Surrogate-model predictions

Within ML-estimated r²SCAN+rVV10, I4/mcm RbN3(100) on Pmn21 Ag3PS4(010) is found to have a work of separation of 0.4 J/m². rhombohedral IrF3(0001) grown on rhombohedral ZnTiO3(0001) was studied in ML-estimated r²SCAN+rVV10, where its work of separation equals 2.16 J/m². Within ML-estimated r²SCAN+rVV10, fcc Rh(111) grown on tetragonal BaO2(001) (remark: this method failed a lab check: work of separation) is found to have a work of separation of 0.95 J/m². cubic ThN(100) grown on cubic LaNi2(111) was studied in ML-estimated r²SCAN+rVV10, where its work of separation equals 1.89 J/m². hexagonal NbSi2(10-10) grown on rhombohedral Y6WO12(01-12) was studied in ML-estimated r²SCAN+rVV10 (remark: this method failed a lab check: work of separation), where its work of separation equals 2.13 J/m². the Fe(110)–CeO2(111) interface was studied in ML-estimated r²SCAN+rVV10 (remark: this method failed a lab check: a work of adhesion's change between two substrates), where its work of separation equals 2.25 J/m². Within ML-estimated r²SCAN+rVV10, rhombohedral Bi4Se3(0001) grown on trigonal TiS2(0001) (remark: this method failed a lab check: work of separation) is found to have a work of separation of 0.43 J/m². Within ML-estimated r²SCAN+rVV10, Pm-3m CuAu3(111) on P63/mmc Ti3Al(0001) is found to have a work of separation of 4 J/m².